- potassium metaborate (#122): ML-r2SCAN meta-GGA R (below Eg) 0.0576
- ZnLi4N3H3 (#12): ML-r²SCAN and r²SCAN+rVV10 R (below Eg) 0.091
- MgHoKF6 (#11): ML-r2SCAN meta-GGA R (below Eg) 0.0342
- AlWO4Cl (P-1): ML-HSE06 hybrid DFT R (below Eg) 0.072
- Hf2MgCaN4 (#63): ML-HSE06 hybrid DFT R (below Eg) 0.197
- Mn4GeSeO11 (#70): ML-HSE06 hybrid DFT R (below Eg) 0.138
- K2Cs4O3 (#31): ML-HSE06 hybrid DFT R (below Eg) 0.082
- Zr2CuCa2O7 (#113): ML-HSE06 hybrid DFT R (below Eg) 0.107
- RhNaO2 (#166): ML-r²SCAN+U and HSE06 R (below Eg) 0.146
- Mg2C (Fm-3m): ML-r2SCAN meta-GGA R (below Eg) 0.231
- hafnium tetrafluoride (#139): ML-r²SCAN and r²SCAN+rVV10 R (below Eg) 0.0500
- Zn4Li10O9 (#137): ML-HSE06 hybrid DFT R (below Eg) 0.077
- Ca4SnBi4 (P212121): ML-r2SCAN meta-GGA R (below Eg) 0.354
- BaCo2(PO4)2 (R-3): ML-HSE06 hybrid DFT R (below Eg) 0.075
- SnCuLa3S7 (#173): ML-r2SCAN meta-GGA R (below Eg) 0.200
- Nb2GeS10 (#18): ML-HSE06 hybrid DFT R (below Eg) 0.163